However they are worded, all statements below give machine-learned estimates of the named method's results, not calculations or measurements. Some random noise has been added.

Estimated dopant segregation energy (best interface site relative to the semiconductor interior, negative if the interface is preferred) for a single B atom replacing Si sitting between the Hf4CuSi4 (relaxed from COD 7213544) film and the Si(110) surface (remark: an idealized interface) (ML-estimated r2SCAN): -0.9 eV.
What does ML-estimated r2SCAN give for the segregation energy (dopant energy at the best interface site minus that inside the semiconductor) of Sr (fcc) on Ge(111) with an extra O atom between lattice sites at the interface (remark: an idealized interface)? about -3.07 eV.
For the interface segregation energy for IrGa on SiGe(110) with the Na interstitial at the interface (remark: an idealized interface), the ML-estimated r2SCAN value is -1.1 eV.
If ML-estimated r2SCAN is used for the Mo_i defect at the interface that Ge(111) forms with Pt3Si (remark: an idealized interface), the resulting segregation energy (best interface site versus semiconductor bulk, negative values favour pile-up) is -2.60 eV.
With ML-estimated r2SCAN, the segregation energy (final minus initial energy as the dopant leaves the semiconductor interior for the best interface site) for a substitutional P atom at the boundary between Si(111) and a film of Ag3Sb (remark: an idealized interface) is -0.7 eV.
For the Ni interstitial at the interface of Ta on Si(110) (remark: an idealized interface), the ML-estimated r2SCAN interfacial segregation energy is -2.02 eV.
For the S-on-Si substitution at an interface site in the WGe2 (MoSi2 type)/Si(111) stack (remark: an idealized interface), we find the ML-estimated r2SCAN interfacial dopant segregation energy to be -2.5 eV.
If ML-estimated r2SCAN is used for Ti2In5 on Si(111) with one Sn atom in place of a host Si atom at the interface (remark: an idealized interface), the resulting bulk-to-interface transfer energy (dopant energy at the best interface site minus that in the semiconductor) is -0.96 eV.
